Crystal; Space group; Method; Estimated band gap Eg [eV]
orthorhombic IrRh3In; Cmcm, no. 63; ML-HSE06 hybrid DFT; 0.00
tetragonal Sc8BiO8; P4/mbm, no. 127; ML-r2SCAN+rVV10; 0.00